Estimated by a model fitted to DFT

Within surrogate r2SCAN+rVV10, the Rh(111) [Fm-3m]/HgCdO₂(11-1) [C2/m] interface (remark: this method failed a lab check: work of separation) is found to have an ideal work of separation (W_sep) of 1.7 J/m^2. Within surrogate r2SCAN+rVV10, the Pt₂Si(112) [I4/mmm]/GaAs(110) [F-43m] interface (remark: this method failed a lab check: work of separation) is found to have an ideal work of separation (W_sep) of 1.7 J/m^2. the LaGa₂(10-11) [P6/mmm]/AlInAs₂(112) [P-4m2] [zincblende (110)] interface was studied in surrogate r2SCAN+rVV10 (remark: this method failed a lab check: work of separation), where its ideal work of separation (W_sep) equals 1.4 J/m^2. Within surrogate r2SCAN+rVV10, the Hf₂N₂S(0001) [P-3m1]/ZnO(0001)A [P6₃mc] interface is found to have an ideal work of separation (W_sep) of 2.9 J/m^2. the TaSb₂(001) [C2/m]/GaAs(100) [F-43m] interface was studied in surrogate r2SCAN+rVV10 (remark: this method failed a lab check: work of separation), where its ideal work of separation (W_sep) equals 2 J/m^2. Within surrogate r2SCAN+rVV10, the Ca(111) [Fm-3m]/BaCu₄S₃(010) [Cmcm] interface (remark: this method failed a lab check: work of separation) is found to have an ideal work of separation (W_sep) of 1.8 J/m^2. the Au₂O₃(010) [Fdd2]/SnWO₄(010) [Pnna] interface was studied in surrogate r2SCAN+rVV10, where its ideal work of separation (W_sep) equals 1.1 J/m^2. Within surrogate r2SCAN+rVV10, the Hf₃Si₂(100) [P4/mbm]/HfO₂(001) [Pbca] interface (remark: this method failed a lab check: work of separation) is found to have an ideal work of separation (W_sep) of 2.5 J/m^2. Within surrogate r2SCAN+rVV10, Cu(111) on SiC(110) (zinc blende structure) (remark: this method failed its lab check) is found to have a separation work of 2.8 J/m^2. Within surrogate r2SCAN+rVV10, Im-3m Nb(110) on P63/mmc MnTe(0001) (remark: this method failed a lab check: work of separation) is found to have an ideal work of separation (W_sep) of 1.9 J/m^2. the Nb₃Pt(110) [Pm-3n]/MnSb(10-10) [P6₃/mmc] interface was studied in surrogate r2SCAN+rVV10, where its ideal work of separation (W_sep) equals 3.1 J/m^2. La(111)/fluorite-type CaF₂(111) was studied in surrogate r2SCAN+rVV10 (remark: this method failed a lab check: a work of adhesion's change between two substrates), where its separation work equals 0.6 J/m^2. Within surrogate r2SCAN+rVV10, F-43m TmNiSb(110) on Immm RbO(011) is found to have an ideal work of separation (W_sep) of 0.7 J/m^2. the HfTe₂(0001) [P-3m1]/AlN(10-10) [P6₃mc] interface was studied in surrogate r2SCAN+rVV10 (remark: this method failed a lab check: work of separation), where its ideal work of separation (W_sep) equals 0.5 J/m^2. the Ni₂Si(101) [Pnma]/LuPd(110) [Pm-3m] interface was studied in surrogate r2SCAN+rVV10, where its ideal work of separation (W_sep) equals 3.3 J/m^2. P63/mmc Mg(10-10) on Immm Rb2PtS2(013) was studied in surrogate r2SCAN+rVV10 (remark: this method failed a lab check: work of separation), where its ideal work of separation (W_sep) equals 0.8 J/m^2.